compound & symmetry & theory & mean electron mass [electron masses] \\
\hline
Sr₂Ca₅PBr₁₁ & P321 & ML-r²SCAN+rVV10 & 0.84 \\